Compound & Symmetry & Method & Remark & Result \\
\hline
Ca4MgTiSi6Ge3O25 & P-1 & ML-r2SCAN shifted to the HSE06 gap & - & predicted onset above band gap 0.081 eV \\
TaIr3 (110)/Nb2O5 (001) interface & - & ML-r2SCAN+rVV10 with HSE06 band edges & this method failed a lab check & hole barrier 3.60 eV \\